compound; space group; theory; Fermi velocity v_F (rms) [×10⁵ m/s]
Nb₅Te₈; C2/m; ML-r2SCAN+rVV10; 2.4
Mn₄CuRhMg₂; Amm2; ML-r2SCAN; 3.2
PdAgCo₁₄Mg₂La₈; P3̄m1; ML-r2SCAN; 2.1
Co₃V₄HfSi₄; P3; ML-r2SCAN; 1.3
Ca2Au4Al3; Cmce; ML-r2SCAN; 6.1
GaSiGe₂W₂; P6̄m2; ML-r2SCAN; 5.1
Pt₄Rh₃Co₂; C2/m; ML-r2SCAN; 3.2
In₅PtBa; P4/mmm; ML-r2SCAN; 8
Ir₂YLa₃; C2/m; ML-r2SCAN; 3.1
GaBi5; Cmmm; ML-r2SCAN+rVV10; 10
ordered LaY₂Sb₀.₇₅As₁.₅P₀.₇₅; Ibam; ML-r2SCAN+rVV10; 4.2
GaAlNbCa₈; Immm; ML-r2SCAN; 2.5
Co₄Tm₅Ge₁₄; P2₁/c; ML-r2SCAN; 3.0
Y2Au4AgGa3; P-4m2; ML-r2SCAN; 6.5
HfFe4ZnAl2; R-3m; ML-r2SCAN; 2.9
PtMn₂Ge; P4/mmm; ML-r2SCAN; 4.2